Properties predicted by machine learning (not calculations).

When Gd₄LuRuO₁₀ (space group Fmmm) is calculated with ML-r2SCAN meta-GGA, the ΔHf is -3.16 eV per atom.

When BaPoO3 (space group C2/m) is calculated with ML-r2SCAN meta-GGA, the estimated band-gap energy is 1.76 eV.